Surrogate-model predictions (not first-principles results).

With ML-r²SCAN+rVV10 with HSE06 band edges, we obtain for Te on S's site in Ga2TeS2 in I41md (in the growth that favours it most) (remark: further charges may be stable) a formation energy in the 0 charge state with the Fermi level at the valence band maximum of 0.23 eV. With ML-HSE06 hybrid DFT, we obtain for orthorhombic GaNOZn in Pmc2₁ an electronic polarizability αe of 6.04 Å³ per formula unit. With ML-r2SCAN meta-GGA, we obtain for tetragonal Pd₂SrZn₄ in P4₂/mnm an imaginary dielectric function ε2(633 nm) of 15.9. With ML-r2SCAN meta-GGA, we obtain for orthorhombic AsNiSn₂V₆ in Pmmm a maximum integrated spin magnetization within an atomic sphere of 1.49 μB. Calculations on tetragonal BaPd₄Sn₄ in I4/m with ML-r2SCAN meta-GGA yield an imaginary dielectric function ε2(633 nm) of 27.5. With ML-r²SCAN+U, we obtain for tetragonal CaCdF₆Mn in P4₂nm an estimated minimum direct band gap of 3.13 eV. With ML-r2SCAN meta-GGA, we obtain for tetragonal Ag₂P₂Tb in I4/mmm a lowest of the three principal unscreened plasma energies of 3.56 eV. With ML-r²SCAN+rVV10, we obtain for Ir(111) with a Zr₅Si₃(10-10) overlayer, lattice match 2 a contact potential difference of -1.89 eV.